Estimated by a model fitted to DFT

At the ML-predicted r²SCAN+rVV10 level, Y3Ge4 (001) [Cmcm] on a Th (111) [Fm-3m] substrate shows a work of separation of 2.1 J/m^2.
At the ML-predicted r²SCAN+rVV10 level, Ir3Ge7 (110) [Im-3m] on a CuAlTe2 (110) [I-42d] substrate (remark: this method failed a lab check: work of separation) shows a work of separation of 1.5 J/m^2.
According to ML-predicted r²SCAN+rVV10, Ti(0001) on Hf-ended SrHfO3(010) (orthorhombic perovskite structure) (remark: this method failed a lab check: a work of adhesion's change between two substrates) has a work of separation of 2.4 J/m^2.
At the ML-predicted r²SCAN+rVV10 level, TaSi2 (10-10) [P6_422] on a Ti3SiC2 (0001) [P6_3/mmc] substrate shows a work of separation of 4.1 J/m^2.
According to ML-predicted r²SCAN+rVV10, Re (0001) [P6_3/mmc] on a Nb4O5 (100) [P4_2/nmc] substrate has a work of separation of 3.7 J/m^2.
At the ML-predicted r²SCAN+rVV10 level, TaNi2 (112) [I4/mmm] on a GeO2 (100) [P4_2/mnm] substrate (remark: this method failed a lab check: work of separation) shows a work of separation of 2.7 J/m^2.
According to ML-predicted r²SCAN+rVV10, HfW2 (100) [Fd-3m] on a HfMo2 (100) [Fd-3m] substrate has a work of separation of 7.3 J/m^2.
According to ML-predicted r²SCAN+rVV10, YNi2 (100) [Fd-3m] on a W (110) [Im-3m] substrate has a work of separation of 4.2 J/m^2.
According to ML-predicted r²SCAN+rVV10, W (111) [Im-3m] on a ZnGeO3 (0001) [R-3] substrate (remark: this method failed a lab check: work of separation) has a work of separation of 2.1 J/m^2.
At the ML-predicted r²SCAN+rVV10 level, Fd-3m MgAl2O4(100) on I41/a BaWO4(001) shows a work of separation of 1.9 J/m^2.
According to ML-predicted r²SCAN+rVV10, In (101) [I4/mmm] on a NbAu2 (10-11) [P6/mmm] substrate has a work of separation of 2.2 J/m^2.
At the ML-predicted r²SCAN+rVV10 level, Ga2Te5 (100) [I4/m] on an InS (010) [Pnnm] substrate shows a work of separation of 0.2 J/m^2.
At the ML-predicted r²SCAN+rVV10 level, NbGa3 (112) [I4/mmm] on a Cu2SiS3 (010) [Cc] substrate (remark: this method failed a lab check: work of separation) shows a work of separation of 1.3 J/m^2.
At the ML-predicted r²SCAN+rVV10 level, LaCu2 (10-10) [P6/mmm] on a Si2N2O (110) [Cmc2_1] substrate (remark: this method failed a lab check: work of separation) shows a work of separation of 2.4 J/m^2.
At the ML-predicted r²SCAN+rVV10 level, La2BiO2 (103) [I4/mmm] on a FePt (101) [P4/mmm] substrate shows a work of separation of 1.6 J/m^2.
At the ML-predicted r²SCAN+rVV10 level, NbRu (101) [P4/mmm] on a TaB (001) [Cmcm] substrate shows a work of separation of 5 J/m^2.
At the ML-predicted r²SCAN+rVV10 level, GeO2 (100) [P4_2/mnm] on a PrAlO3 (01-12) [R-3c] substrate shows a work of separation of 1.2 J/m^2.
At the ML-predicted r²SCAN+rVV10 level, B13C2 (01-12) [R-3m] on a Mg (0001) [P6_3/mmc] substrate shows a work of separation of 2.8 J/m^2.
According to ML-predicted r²SCAN+rVV10, BiFeO3 (11-20) [R3c] on a La2O3 (110) [Ia-3] substrate has a work of separation of 1.6 J/m^2.
According to ML-predicted r²SCAN+rVV10, P63/mmc NiSb(10-10) on P-6m2 TaN(10-10) has a work of separation of 0.7 J/m^2.
According to ML-predicted r²SCAN+rVV10, a TiN (001) coating on Bi2O3 (010) (remark: this method failed a lab check: a work of adhesion's change between two substrates) has a work of separation of 0.8 J/m^2.
According to ML-predicted r²SCAN+rVV10, Ir2Si (001) [Pnma] on a TiSi2 (021) [Cmcm] substrate has a work of separation of 4.1 J/m^2.
At the ML-predicted r²SCAN+rVV10 level, Fe4N (110) [Pm-3m] on a FeRh (100) [Pm-3m] substrate shows a work of separation of 4.6 J/m^2.
According to ML-predicted r²SCAN+rVV10, Zr2Ni (110) [I4/mcm] on an AuZn (111) [Pm-3m] substrate has a work of separation of 3.5 J/m^2.